Surrogate-model predictions

| compound | functional | remark | W_sep [J m⁻²] |
|---|---|---|---|
| P-62m TaN(10-10) on P42/nmc ZrO2(100) | ML-r²SCAN+rVV10 | this method failed a lab check: work of separation | 3.35 |
| PtGe2(101)/Fe(100) interface | ML-r²SCAN+rVV10 | - | 3.45 |
| P63/mmc Ho(10-11) on P-3m1 CaMg2N2(0001) | ML-r²SCAN+rVV10 | this method failed a lab check: work of separation | 1.53 |
| Au(100)/HfW2(100) interface | ML-r²SCAN+rVV10 | - | 4.52 |
| Si-terminated RuSi(111) (caesium chloride type)–Ag(001) interface | ML-r²SCAN+rVV10 | this method has passed no lab check, and failed one on pairs that react | 2.33 |
| TiTe2(0001)/InSb(100) interface | ML-r²SCAN+rVV10 | this method failed a lab check: work of separation | 0.32 |
| SrIn2P2(0001)/K2SnCl6(110) interface | ML-r²SCAN+rVV10 | - | 0.91 |
| Ag(100)/Ti5Si3(10-10) interface | ML-r²SCAN+rVV10 | - | 2.86 |
| Rb2O(111)/CaO(100) interface | ML-r²SCAN+rVV10 | - | 0.22 |
| RbLaS2(0001)/MgH2(110) interface | ML-r²SCAN+rVV10 | - | 0.22 |
| B-terminated Mo2B(001) (CuAl2 type)–La(001) interface | ML-r²SCAN+rVV10 | this method has passed no lab check, and failed one on pairs that react | 2.94 |
| Hf2S(10-10)/TiW(100) [bcc (100)] interface | ML-r²SCAN+rVV10 | - | 2.81 |
| P21/m HfTe3(001) on Immm V3B4(001) | ML-r²SCAN+rVV10 | - | 2.19 |
| ScPt(110)/NdRhO3(001) interface | ML-r²SCAN+rVV10 | this method failed a lab check: work of separation | 3.59 |
| TiSi2(021) (Cmcm)/Lu(0001) interface | ML-r²SCAN+rVV10 | - | 3.29 |
| ZrTe2(0001)/GaAs(111)B interface | ML-r²SCAN+rVV10 | this method failed a lab check: work of separation | 0.43 |